Values estimated by a neural network for possibly hypothetical materials.

* AuO [P4_2/ncm]: ML-r²SCAN and r²SCAN+rVV10 electronic permittivity 9.8
* ZnGaPS [Pbcn]: ML-r²SCAN and r²SCAN+rVV10 electronic permittivity 7.25
* Y3FeO6 [Cmc2_1]: ML-r²SCAN and r²SCAN+rVV10 electronic permittivity 4.23
* Li2ZrTeO6 [R3]: ML-r2SCAN electronic permittivity 3.99
* Ca2Fe4SbO10 [P1]: ML-r²SCAN+U and HSE06 electronic permittivity 4.60
* CsAgBrF [P-6m2]: ML-r2SCAN electronic permittivity by r2SCAN 3.13
* NiIrSbO6 [P4_2nm]: ML-HSE06 electronic permittivity 6.74
* Sr9Fe16Si6O44 [Pm]: ML-HSE06, on the structure from r²SCAN+U electronic permittivity 3.97
* Zn2SnSiN4 [Pc]: ML-r2SCAN electronic permittivity by r2SCAN 5.60
* HgSiN2 [I-42d]: ML-r2SCAN electronic permittivity by r2SCAN 7.00
* C7H11NNiO8 [P-1]: ML-HSE06 electronic permittivity 2.68
* B2MgSiSe2S2 [C2]: ML-HSE06 electronic permittivity 6.01